compound, symmetry, system, functional, remark, result
Cs₃GeSe₃, "C2/m, no. 12", "neutral Ge-site vacancy (V_Ge), in the germanium-rich limit", ML-DFT-r2SCAN, -, formation energy 2.81 eV
Hf₂N₂S, "Immm, no. 71", Nb-on-Hf substitution (Nb_Hf), ML-r2SCAN with HSE06 band edges, further charges may be stable, transition level above valence band (+1/0) 2.09 eV
RbGaSe3, P21/c, -, ML-r2SCAN and r2SCAN+rVV10, -, electronic permittivity 4.78
TlLaTh₂Te₄, "R-3m, no. 166", (0001) surface, ML-DFT-PBEsol, -, surface energy 0.32 J/m²